## shandite Ni3Pb2S2
ML-r2SCAN results
ρλ along the worst axis: 38 ×10⁻¹⁶ Ω m²

## hafnium niobium indium germanide (Hf13NbIn9Ge) (No. 99)
ML-r2SCAN results
ρλ along the worst axis: 65 ×10⁻¹⁶ Ω m²